Machine-learning estimates, not calculations

N on O's site next to Sb on Al's site in α-Al2O3 (R-3c) was studied in ML-HSE, where its Eb ((N_{O}–Sb_{Al})[4+] formed from N_{O}[2+] + Sb_{Al}[2+], energy cost of separating the pair) equals -1.19 eV. An O–S defect pair (ON–SN) in beta-Si₃N₄ was studied in estimated HSE, where its Eb (neutral defects, energy cost of separating the pair) equals 2.18 eV. A Ba–C defect pair (Ba_{Zn}–Cᵢ) in zinc-blende ZnS was studied in ML-predicted HSE (remark: shallow levels aren't counted), where its transition level ε(1-/2-) measured from the VBM equals 2.7 eV. Migration of the Mo interstitial in wurtzite AlN (q = +1) was studied in estimated HSE, where its migration barrier equals 1.81 eV. Within estimated HSE, Mo on Ga's site next to interstitial Be in wurtzite GaN (P63mc) (remark: shallow levels aren't counted) is found to have a transition level ε(2+/1+) measured from the VBM of 2.69 eV. Within ML-HSE, a vacancy–vacancy defect pair (VO–VSi) in HfSiO₄ (I4₁/amd) (remark: shallow levels aren't counted) is found to have a transition level ε(2+/1+) measured from the VBM of 1.51 eV. An O–Te defect pair (OSb–TeSb) in zinc-blende GaSb was studied in ML-predicted HSE, where its Eb (Fermi energy at the conduction band edge, energy cost of separating the pair) equals 0.61 eV. Within ML-r²SCAN, W migration by the vacancy mechanism in NiSi (Pnma) (orthorhombic, on Ni's site, paired with a vacancy of Ni) is found to have a migration barrier of 2.51 eV. Within estimated HSE, a K–Si defect pair (Kᵢ–Siᵢ) in alpha-quartz SiO₂ (P3₂21) is found to have an Eb (neutral defects, energy cost of separating the pair) of 3.24 eV. A P–N defect pair (P_{C}–Nᵢ) in 3C-SiC (F-43m) was studied in surrogate HSE (remark: shallow levels aren't counted), where its transition level ε(2+/1+) measured from the VBM equals 0.77 eV. A Hf–Sr defect pair (HfGa–SrGa) in cubic GaAs was studied in ML-estimated HSE, where its Eb ((Hf_{Ga}–Sr_{Ga})[0] formed from Hf_{Ga}[1+] + Sr_{Ga}[1-], energy cost of separating the pair) equals 0.33 eV. Migration of the Bi interstitial in β-Ga₂O₃ (q = +3) was studied in ML-estimated r²SCAN, where its migration barrier equals 1.16 eV. Y on Ca's site next to interstitial Cu in CaF2 (Fm-3m) was studied in ML-predicted HSE, where its Eb ((Y_{Ca}–Cuᵢ)[2-] formed from Y_{Ca}[1-] + Cuᵢ[1-], energy cost of separating the pair) equals 0.14 eV. A Re–vacancy defect pair (ReTi–VO) in anatase TiO₂ (I4₁/amd) was studied in surrogate HSE, where its Eb (neutral defects, energy cost of separating the pair) equals 0.17 eV. An Al–Sr defect pair (AlHf–SrHf) in monoclinic HfO₂ (P2₁/c) was studied in ML-estimated HSE, where its Eb (Fermi level at the host's own trapped hole's level, energy cost of separating the pair) equals 0.6 eV. Within surrogate HSE, a Mg–W defect pair (MgHf–WZr) in HfZrO₄ (Pc) (ordered arrangement of the alloy atoms) is found to have an Eb (Fermi energy at mid-gap, energy cost of separating the pair) of 0.93 eV.